Values estimated by a neural network for real and hypothetical materials.

Within ML-r²SCAN, WRh3/CdZnTe2(110) is found to have an interfacial energy σ of 1.1 J m⁻².

YGa6/O-terminated diamond(001) was studied in ML-r²SCAN, where its interfacial energy σ equals -4.1 J m⁻².

Within ML-r²SCAN, Hf2Cu/Si(001), with Li segregation is found to have an interfacial energy σ of 0.0 J m⁻².

HfW2 on InGaAs2(001) was studied in ML-r²SCAN, where its interfacial energy σ equals 0.5 J m⁻².

Within ML-r²SCAN, Mo2B on InAs(110) is found to have an interfacial energy σ of 1.6 J m⁻².

Within ML-r²SCAN, Zr2Pd/CdS(10-10) is found to have an interfacial energy σ of -0.9 J m⁻².

NiSb2 on InAs(110) was studied in ML-r²SCAN, where its interfacial energy σ equals 0.8 J m⁻².

Pt3In/AlAs(110) was studied in ML-r²SCAN, where its interfacial energy σ equals 0.0 J m⁻².

Within ML-r²SCAN, VFe/CdTe(001) is found to have an interfacial energy σ of 1.7 J m⁻².

Within ML-r²SCAN, YB2/c-BN(001) is found to have an interfacial energy σ of 3.4 J m⁻².

NiGa/ZnS(001) was studied in ML-r²SCAN, where its interfacial energy σ equals 1.0 J m⁻².

Sc3Si5 on N-terminated diamond(001) was studied in ML-r²SCAN, where its interfacial energy σ equals 1.8 J m⁻².